Estimates, from a fitted model

For each compound: ML-estimated volume per atom [Å³/atom]; ML-estimated thermal conductivity [W/(cm K)]; ML-estimated Debye temperature [K]; ML-estimated melting point [kelvins]; ML-estimated formation energy [eV/atom]
In₇H₆ClO₅Zn, 15.64 0.0174 240 756 -0.86
Eu2Co2Se2O3, 15.78 0.0294 269 1582 -2.00
NaYbSe₂O₈, 13.32 0.0300 335 1141 -1.74
Sr₃NbO₆, 14.93 0.0191 411 2424 -3.15
ScAu₆Ge₆, 18.48 0.131 194 844 -0.16
TiNa2O3 [C2/c], 12.99 0.0302 473 1285 -2.69
Sr4As5Pd5, 21.9 0.125 248 1418 -0.95
CuCr₁.₃₅Ti₀.₆₅S₄, 17.25 0.0142 357 1381 -0.98
NiH₄C₆I₀.₁Br₁.₉N₂, 14.33 0.0276 237 674 -0.04
CoF₁.₉₅Br₀.₀₅, 11.95 0.0417 411 1318 -2.31
LaGa5ClO11, 12.82 0.0228 421 1596 -2.23
YCoSn, 20.3 0.0285 312 1568 -0.57
Al₄CaIn₄O₁₆Sc₂, 10.93 0.0358 584 2070 -2.97
CaV0.84S0.16O3 [Pnma], 11.96 0.0199 531 1760 -2.90
LaCuP, 20.3 0.0266 340 1706 -1.08
ZnAlVO₄, 10.08 0.058 612 2021 -2.72
Ba₂SmC₃O₉F, 13.45 0.0117 364 1355 -2.68
C₆H₂CoBrCl₂, 16.75 0.0286 197 576 -0.07
Al₀.₂₅Mn₀.₇₅B₄, 7.56 0.205 1084 2007 -0.23
BaMn3PtF12, 13.93 0.0126 293 1062 -2.78
K₃GeO₃, 18.76 0.0155 313 1065 -1.91
ZnGa₂H₁₀N₂Cl₂, 12.89 0.0151 249 410 -0.48
AgRb₂RhF₆, 16.29 0.0095 247 1087 -2.24
CdAg2I4, 36.6 0.00328 91.0 620 -0.52